NbTaRh₆ in P4/mmm / ML-r2SCAN / θD: 486 K
Gd₄Al₃Cd₆Ag₃O₁₈ in P1 / ML-r2SCAN shifted to the HSE06 gap / 589 nm birefringence: 0.036